Neural-network predictions for real and hypothetical materials (not calculations)

1. orthorhombic RbAgSe₄ (P2₁2₁2₁, no. 19): ML-r²SCAN+rVV10 hole mass 2.4 m_e
2. ML tungsten diselenide on a zirconium silicon telluride electrode: ML-r²SCAN+rVV10 unrelaxed work of separation W_sep 0.3 J/m^2
3. germanium(001) with a Sc₂Sb overlayer: ML-DFT (r2SCAN) γ_int -0.3 J/m^2
4. orthorhombic Ni₄I₂O₉(211) (Pbcn, no. 60): ML-DFT (r2SCAN) ionization potential 5.7 eV
5. orthorhombic SrSc₂Te₄ (Pnma, no. 62): ML-DFT (r2SCAN) bulk modulus B0 46 GPa
6. amorphous GeO₂–TiO₂–Ta₂O₅–Y₂O₃ (61.6 mol% GeO₂, 30.3 mol% TiO₂, 4.3 mol% Ta₂O₅, 3.8 mol% Y₂O₃): ML-hybrid DFT (HSE06) (remark: a learned potential made the glass) estimated E_gap (incl. tail states) 4.6 eV
7. triclinic Ca₅Nb₃O₁₂(001) (P1, no. 1): ML-DFT (r2SCAN) surface energy γ 1.0 J/m^2
8. In0.3125Ga0.6875P/Zn0.375Cd0.625S on AlAs0.875Sb0.125(001): ML-HSE06 + spin-orbit coupling (remark: this method failed a lab check) conduction band offset Ec(Zn₀.₃₇₅Cd₀.₆₂₅S) − Ec(In₀.₃₁₂₅Ga₀.₆₈₇₅P) -0.5 eV
9. orthorhombic K₂EuBr₄(211) (Pbam, no. 55), from the bulk band edges: ML-r²SCAN+rVV10 ionization potential 3.3 eV
10. hexagonal Hf₂Ir₃Al (P6₃/mmc, no. 194): ML-DFT (r2SCAN) formation enthalpy -1.0 eV atom⁻¹
11. SiGe(110) with a V₂B₃ overlayer: ML-DFT (r2SCAN) γ_int 1.6 J/m^2
12. Mg3Sc12In2Ni2Ag4 (I4/mmm): ML-DFT (PBEsol) estimated band-gap energy 0.0 eV